{"compound": "amorphous Al-Si-Ta-O (cation ratio Al:Si:Ta = 47:29:24)", "method": "an ML model of a learned potential", "density [g/cm³]": 3.9}
{"compound": "amorphous Ta₂₈.₈Y₂.₂O₅₆.₆N₁₂.₄", "method": "an ML model of a learned potential", "density [g/cm³]": 6.1}
{"compound": "amorphous Si₃₀.₁Mg₅.₇O₆₀.₃N₃.₈", "method": "an ML model of a learned potential", "density [g/cm³]": 2.4}
{"compound": "amorphous Si56Mg44 oxynitride with 40% N", "method": "an ML model of a learned potential", "density [g/cm³]": 2.8}
{"compound": "amorphous aluminum-arsenic-selenium-sulfur (11 at.% Al, 45 at.% As, 21 at.% Se and 23 at.% S)", "method": "an ML model of a learned potential", "density [g/cm³]": 3.8}
{"compound": "amorphous Si-Al-Ti-O (cation ratio Si:Al:Ti = 63:32:5)", "method": "an ML model of a learned potential", "density [g/cm³]": 2.3}
{"compound": "amorphous Sb61Ti39 oxide", "method": "an ML model of a learned potential", "density [g/cm³]": 4.4}
{"compound": "amorphous Al-Mg-Ge-Y-O (cation ratio Al:Mg:Ge:Y = 75:11:7:7)", "method": "an ML model of a learned potential", "density [g/cm³]": 3.2}